A fitted model's guesses:

Compound	Symmetry	Theory	Shear modulus of elasticity [GPa]
Na4SnP6O18	P1, No. 1	ML-DFT-r2SCAN	21
Zr3RuSi5	Imma, No. 74	ML-DFT-r2SCAN	98
Nd3Si2BiO10	P3m1, No. 156	ML-DFT-r2SCAN	51
SrAuScTe3	Cmcm, No. 63	ML-r²SCAN+rVV10	19